Within ML-r2SCAN+rVV10, Ag2O(100) [Pn-3m] grown on BaSnO3(100) [Pm-3m] (remark: this method failed a lab check) is found to have a separation work of 1.77 J/m^2.
Within ML-r2SCAN+rVV10, Sn(110) [I4_1/amd] grown on LaZn5(10-10) [P6/mmm] (remark: this method failed a lab check) is found to have a separation work of 1.97 J/m^2.
Tb(0001) [P6_3/mmc] grown on Ti2AlC(0001) [P6_3/mmc] was studied in ML-r2SCAN+rVV10 (remark: this method failed a lab check), where its separation work equals 3.15 J/m^2.
Within ML-r2SCAN+rVV10, ZrO2(100) [P4_2/nmc] grown on CoB(001) [Pnma] (remark: this method failed a lab check) is found to have a separation work of 2.06 J/m^2.
Within ML-r2SCAN+rVV10, Cmcm MgTi2O5(001) on P63/mmc SrAgP(10-10) (remark: this method failed a lab check) is found to have a separation work of 0.73 J/m^2.
CdTe(111)A [F-43m] grown on Y3TaO7(100) [C222_1], fit 2 was studied in ML-r2SCAN+rVV10 (remark: this method failed a lab check), where its separation work equals 1.00 J/m^2.
Within ML-r2SCAN+rVV10, P(010) [Cmce] grown on AlInAs2(112) [P-4m2] [zincblende (110)] (remark: this method failed a lab check) is found to have a separation work of 0.26 J/m^2.
LaPb3(111) [Pm-3m] grown on MoTe2(0001) [P6_3/mmc] was studied in ML-r2SCAN+rVV10 (remark: this method failed a lab check), where its separation work equals 0.54 J/m^2.
Within ML-r2SCAN+rVV10, MnSe(100) [Fm-3m] grown on SrO2(001) [I4/mmm] (remark: this method failed a lab check) is found to have a separation work of 0.57 J/m^2.
Within ML-r2SCAN+rVV10, TaN(100) [Fm-3m] grown on GeTe(111) [Fm-3m] (remark: this method failed a lab check) is found to have a separation work of 1.14 J/m^2.
Within ML-r2SCAN+rVV10, MnIr(110) [P4/mmm] grown on GdScO3(001) [Pnma] (remark: this method failed a lab check) is found to have a separation work of 2.14 J/m^2.
Within ML-r2SCAN+rVV10, Zr2Ni(211) [I4/mcm] grown on TiB2(10-12) [P6/mmm] (remark: this method failed a lab check) is found to have a separation work of 4.67 J/m^2.
Within ML-r2SCAN+rVV10, Ba2SnO4(001) [I4/mmm] grown on TiC(100) [Fm-3m] (remark: this method failed a lab check) is found to have a separation work of 0.84 J/m^2.
Im-3m Li(111) on R-3m KPrTe2(10-14) was studied in ML-r2SCAN+rVV10 (remark: this method failed a lab check), where its separation work equals 0.65 J/m^2.
Within ML-r2SCAN+rVV10, NaCl(100) [Fm-3m] grown on ZnO(0001)A [P6_3mc] (remark: this method failed a lab check) is found to have a separation work of 0.91 J/m^2.
Within ML-r2SCAN+rVV10, Pbcn AlTaO4(010) on Pnma NdRhO3(011) (remark: this method failed a lab check) is found to have a separation work of 1.98 J/m^2.
Within ML-r2SCAN+rVV10, Ba4As2O(001) [I4/mmm] grown on AlInAs2(100) [P-4m2] [zincblende (110)] (remark: this method failed a lab check) is found to have a separation work of 0.69 J/m^2.
Within ML-r2SCAN+rVV10, ErAs(100) [Fm-3m] grown on NiAl(110) [Pm-3m] (remark: this method failed a lab check) is found to have a separation work of 1.60 J/m^2.
P-62m Pd2Si(10-10) on P63/mmc AuSn(10-11) was studied in ML-r2SCAN+rVV10 (remark: this method failed a lab check), where its separation work equals 2.29 J/m^2.
RuAl(110) [Pm-3m] grown on Ba2Bi2O5(011) [P2_1/c] was studied in ML-r2SCAN+rVV10 (remark: this method failed a lab check), where its separation work equals 1.09 J/m^2.
Within ML-r2SCAN+rVV10, SnSe(010) [Cmcm] grown on KLuS2(10-11) [R-3m] (remark: this method failed a lab check) is found to have a separation work of 0.37 J/m^2.
Within ML-r2SCAN+rVV10, I-42m Cu2CdSnTe4(001) on P63/m Nb3Se4(10-10) (remark: this method failed a lab check) is found to have a separation work of 0.99 J/m^2.
P63/mmc Zn(0001) on Pm-3m BaSnO3(100) was studied in ML-r2SCAN+rVV10 (remark: this method failed a lab check), where its separation work equals 1.15 J/m^2.
Within ML-r2SCAN+rVV10, VH2(111) [Fm-3m] grown on GaPO4(10-12) [P3_121] (remark: this method failed a lab check) is found to have a separation work of 1.22 J/m^2.